Machine-learning estimates, not calculations

Task: estimate the ML-predicted r²SCAN+rVV10 result for cubic GeTe (100) on a B3 AlSb (110) substrate.
Answer: ideal work of separation 0.7 J m-2

Q: What does ML-predicted r²SCAN+rVV10 give for tetragonal Co2B (211) on a hexagonal Mn5Ge3 (10-10) substrate?
A: The ideal work of separation is 3.4 J m-2.